These notes report only estimates from a machine-learned model of what the named methods would give, not calculations or measurements. Some random noise has been added.

Modelling F at an interstitial site directly beside Cd on the Si sublattice in silicon with estimated HSE06, one finds that the binding energy (cost of moving the two defects far apart, all species neutral) is 1.7 eV.
Going by estimated HSE06, the neutral-pair binding energy (positive when the pair is more stable than its separate neutral parts) for the Zn_Ge substitutional defect adjacent to substitutional B in Ge should be 0.17 eV.
Within estimated HSE06, the neutral-pair binding energy (positive when the pair is more stable than its separate neutral parts) for a substitutional B atom directly beside a substitutional N atom in Ge (Fd-3m) comes to 0.2 eV.
Note on a vacancy whose nearest neighbours include three Be in Ge (Fd-3m) after capturing a single C interstitial: sequential binding energy (energy with which the preformed neutral cluster holds one further neutral interstitial) with estimated HSE06 is about 4.04 eV.
Estimated HSE06 | silicon with substitutional Fe sitting right next to a single Ru atom replacing Si | neutral-pair binding energy | 0.81 eV
With the estimated HSE06 functional, the neutral binding energy (referenced to the two isolated neutral defects, positive if pairing is favoured) for silicon with a substitutional Al atom sitting right next to one Te atom in place of a host Si atom works out to about 2.23 eV.
Estimated HSE06 | As at a site normally held by Si and S at an interstitial site side by side in SiGe (F-43m) | binding energy (neutral pair relative to its separate neutral parts, positive if bound) | about 0.8 eV
Note that the estimated HSE06 defect binding energy (pair and separate parts all uncharged, positive means bound) for the nearest-neighbour configuration of an interstitial Pt atom and Ca substituting for Ge in SiGe, ordered as zinc blende (the real alloy is random) is 2.82 eV.
When the nearest-neighbour pair of N on the Ge sublattice and a single Ta atom replacing Si in SiGe (remark: all defects neutral) is treated with estimated HSE06, the defect-pair binding energy is 2.55 eV.
For the complex binding energy (sum of the two neutral formation energies minus that of the neutral pair) of the 1NN complex of Zn on a host lattice site with substitutional Y on the Ge site in germanium, estimated HSE06 yields about 1.3 eV.
This section concerns a monovacancy with one B and two Al substituted in its first shell in Si (remark: all defects neutral), whose total cluster binding energy in estimated HSE06 is about 2.7 eV.
Result for silicon containing a vacancy and the Cd_Si substitutional defect as nearest neighbours, estimated HSE06 level, pair binding strength (energy by which the neutral pair lies below its separate neutral constituents): 2.44 eV.
Estimated HSE06 | Si containing interstitial Al and a substitutional La atom as nearest neighbours (remark: all defects neutral) | pair binding energy | 2.65 eV
The estimated HSE06 functional places the total binding energy (energy released on assembling the neutral cluster from isolated neutral defects) for a complex of one vacancy and one Si and two Sb on adjoining lattice sites in Ge at 3.0 eV.
With the estimated HSE06 functional, the incremental binding energy (separate cluster and interstitial minus the combined complex, all neutral) for Pt at an interstitial site attached to the vacancy-dopant cluster P2V in germanium works out to 4.0 eV.
